Neural-network predictions for possibly hypothetical materials (not calculations):

ML-r²SCAN+rVV10 with HSE06 band edges gives the Zr(10-11)/rhombohedral LaAlO3(11-20) interface (remark: this method failed a lab check) a p-type Schottky barrier of 4.43 eV.
ML-r²SCAN+rVV10 with HSE06 band edges predicts that the Pd(110)/GaP(110) interface (remark: this method failed a lab check) has a p-type Schottky barrier of 0.85 eV.
ML-r²SCAN+rVV10 with HSE06 band edges gives the ScPt(110)/Fe3Al2Si3(001) interface (remark: this method failed a lab check) a p-type Schottky barrier of 0.16 eV.
ML-r²SCAN+rVV10 with HSE06 band edges gives P-6m2 NbN(10-10) on C2221 Y3TaO7(010) (remark: this method failed a lab check) a p-type Schottky barrier of 2.41 eV.
ML-r²SCAN+rVV10 with HSE06 band edges predicts that the CuSe2(010)/In2Si2O7(110) interface, fit 2 (remark: this method failed a lab check) has a p-type Schottky barrier of 2.95 eV.
ML-r²SCAN+rVV10 with HSE06 band edges predicts that the Pb(111)/MgB9N(0001) interface (remark: this method failed a lab check) has a p-type Schottky barrier of 1.23 eV.
ML-r²SCAN+rVV10 with HSE06 band edges predicts that the W2C(101)/FeS2(100) interface (remark: this method failed a lab check) has a p-type Schottky barrier of 1.81 eV.
ML-r²SCAN+rVV10 with HSE06 band edges predicts that the MoP(10-10)/BaSi2O5(100) interface (remark: this method failed a lab check) has a p-type Schottky barrier of 1.64 eV.
ML-r²SCAN+rVV10 with HSE06 band edges predicts that P63/mmc Ti2AlC(0001) on I-42m Ag2ZnSnS4(001) (remark: this method failed a lab check) has a p-type Schottky barrier of 0.90 eV.
ML-r²SCAN+rVV10 with HSE06 band edges gives the DyH2(111)/hexagonal GaN(11-20) interface (remark: this method failed a lab check; 4f levels left out) a p-type Schottky barrier of 2.36 eV.
ML-r²SCAN+rVV10 with HSE06 band edges gives the Hf(10-10)/NdAlO3(11-20) interface (remark: this method failed a lab check; 4f levels left out) a p-type Schottky barrier of 4.47 eV.
ML-r²SCAN+rVV10 with HSE06 band edges gives the Ni3Sn4(100)/RbAlF4(100) interface, fit 2 (remark: this method failed a lab check) a p-type Schottky barrier of 6.67 eV.
ML-r²SCAN+rVV10 with HSE06 band edges gives the CuAu3(110)/Ag2SeO4(011) interface (remark: this method failed a lab check) a p-type Schottky barrier of 1.56 eV.
ML-r²SCAN+rVV10 with HSE06 band edges predicts that C2/m CoGe(001) on F-43m YPtSb(110) (remark: this method failed a lab check) has a p-type Schottky barrier of -0.11 eV.
ML-r²SCAN+rVV10 with HSE06 band edges predicts that the Fe3Al2Si4(001)/BaMg2As2(0001) interface (remark: this method failed a lab check) has a p-type Schottky barrier of 1.22 eV.
ML-r²SCAN+rVV10 with HSE06 band edges gives the Ni3N(0001)/Si2N2O(110) interface, fit 2 (remark: this method failed a lab check) a p-type Schottky barrier of 2.61 eV.
ML-r²SCAN+rVV10 with HSE06 band edges gives the TiSb2(101)/cubic ZrO2(111) interface (remark: this method failed a lab check) a p-type Schottky barrier of 4.12 eV.
ML-r²SCAN+rVV10 with HSE06 band edges predicts that the Ir(100)/Li3Sb(100) interface (remark: this method failed a lab check) has a p-type Schottky barrier of 0.45 eV.
ML-r²SCAN+rVV10 with HSE06 band edges gives Pm-3m TbHg(100) on Fm-3m Mg2Ge(111) (remark: this method failed a lab check; 4f levels left out) a p-type Schottky barrier of 0.48 eV.
ML-r²SCAN+rVV10 with HSE06 band edges predicts that the HoTl(111)/MoSe2(0001) interface (remark: this method failed a lab check; 4f levels left out) has a p-type Schottky barrier of 0.89 eV.
ML-r²SCAN+rVV10 with HSE06 band edges predicts that the Ta(100)/WO3(001) interface (remark: this method failed a lab check) has a p-type Schottky barrier of 2.48 eV.
ML-r²SCAN+rVV10 with HSE06 band edges predicts that the Ti(10-10)/Ca3PN(110) interface (remark: this method failed a lab check) has a p-type Schottky barrier of 1.06 eV.
ML-r²SCAN+rVV10 with HSE06 band edges predicts that the ZrGe(010)/PbF2(110) interface (remark: this method failed a lab check) has a p-type Schottky barrier of 3.96 eV.
ML-r²SCAN+rVV10 with HSE06 band edges predicts that the Ag(111)/ZnSnF6(01-12) interface (remark: this method failed a lab check) has a p-type Schottky barrier of 6.22 eV.
ML-r²SCAN+rVV10 with HSE06 band edges predicts that Fm-3m Co2FeAl(100) on P63/m PrBr3(10-11) (remark: this method failed a lab check; 4f levels left out) has a p-type Schottky barrier of 3.19 eV.
ML-r²SCAN+rVV10 with HSE06 band edges predicts that the Pt2Si(112)/Cu2ZnGeS4(103) interface (remark: this method failed a lab check) has a p-type Schottky barrier of 0.78 eV.
ML-r²SCAN+rVV10 with HSE06 band edges predicts that the ZrSi2(001)/CaBr2(110) interface (remark: this method failed a lab check) has a p-type Schottky barrier of 3.45 eV.
ML-r²SCAN+rVV10 with HSE06 band edges predicts that the Cu(100)/Te(10-10) interface (remark: this method failed a lab check) has a p-type Schottky barrier of 0.20 eV.
ML-r²SCAN+rVV10 with HSE06 band edges gives P6/mmm TaB2(10-12) on Pm-3m SrTiO3(110) (remark: this method failed a lab check) a p-type Schottky barrier of 3.21 eV.
ML-r²SCAN+rVV10 with HSE06 band edges gives Pm-3m Pd3Sn(111) on P3121 GaAsO4(01-12) (remark: this method failed a lab check) a p-type Schottky barrier of 3.85 eV.
ML-r²SCAN+rVV10 with HSE06 band edges gives P-3m1 NiTe2(0001) on I-4 ZnIn2Te4(100) (remark: this method failed a lab check) a p-type Schottky barrier of 0.90 eV.
ML-r²SCAN+rVV10 with HSE06 band edges gives Pnma NiSi(011) on P6222 CrSi2(10-10) (remark: this method failed a lab check) a p-type Schottky barrier of 0.35 eV.